Surrogate-model predictions

[ML-predicted r²SCAN+rVV10] cubic TaIr₃ (111) on top of cubic Fe (100): work per unit area to separate the interface into two free surfaces = 4.55 J m-2